| formula | space group | case | theory | remark | result |
|---|---|---|---|---|---|
| Ge$_{0.38}$Si$_{0.14}$As$_{0.1}$Se$_{0.38}$ glass | - | - | an ML model of a learned potential | - | mass density 4.28 g cm⁻³ |
| a-Ta$_{0.9}$Sc$_{0.1}$O$_{2.4}$ on top of MoS$_{2}$ monolayer | - | - | ML-r2SCAN with hybrid band edges | a learned potential made the glass; this method failed a lab check | ΔE$_{c}$ (Ta$_{0.9}$Sc$_{0.1}$O$_{2.4}$ relative to MoS$_{2}$) 1.22 eV |
| V$_{4}$W$_{4}$Mo$_{3}$ intermetallic | I4/mmm, no. 139 | - | ML-r2SCAN | - | heat of formation -0.10 eV atom⁻¹ |
| bilayer MnCNAsCl(H2O) | - | - | ML-r2SCAN+rVV10 | this method failed a lab check | ideal work of separation 0.306 J/m^2 |
| non-crystalline In$_{0.88}$Ge$_{0.12}$ | - | - | ML-r2SCAN | a learned potential made the glass | static k value 24.3 |
| interface between Sn(100) and bixbyite-structured In$_{2}$O$_{3}$(110) | - | - | ML-r2SCAN+rVV10 | this method failed a lab check | work of separation W$_{sep}$ 1.07 J/m^2 |
| amorphous Hf0.6Al0.4O1.54N0.17 on Ge | - | - | ML-r2SCAN with hybrid band edges | a learned potential made the glass; this method failed a lab check | ΔE$_{c}$ (Hf$_{0.6}$Al$_{0.4}$O$_{1.54}$N$_{0.17}$ relative to Ge) 2.55 eV |
| TeO3 | P1 | - | ML-r2SCAN | - | B$_{0}$ 78 GPa |
| iron manganese antimonide (Fe$_{3}$MnSb$_{12}$) | R-3, no. 148 | - | ML-r2SCAN | - | estimated E$_{gap}$ 0.00 eV |
| La$_{2}$AgB$_{10}$O$_{19}$ | C2, no. 5 | - | ML-PBEsol | - | static ε$_{r}$ 9.2 |
| Pnma PtSi(101) on Fd-3m C(110) | - | - | ML-r2SCAN+rVV10 with HSE06 band edges | this method failed a lab check | n-type barrier height 4.29 eV |
| Ag2GaErO4 | P-3m1 | neutral O vacancy, O-rich | ML-r2SCAN | - | formation energy 3.71 eV |
| Ag$_{2}$CdSiTeSe$_{3}$ | Cm, no. 8 | Sr-for-Ag substitution (Sr$_\text{Ag}$) | ML-HSE06 | further charges may be stable | transition level ε(0/+) measured from the VBM 1.17 eV |
| bilayer BiTe$_{2}$ | - | - | ML-r2SCAN+rVV10 | this method failed a lab check | ideal work of separation 0.355 J/m^2 |
| In$_{0.15}$Ag$_{0.09}$Ge$_{0.21}$Te$_{0.55}$ glass | - | - | ML-r2SCAN+rVV10 | a learned potential made the glass | mass density 5.96 g cm⁻³ |
| amorphous Hf41Al30Si23P6 oxide | - | - | ML-r2SCAN | a learned potential made the glass | static k value 10.2 |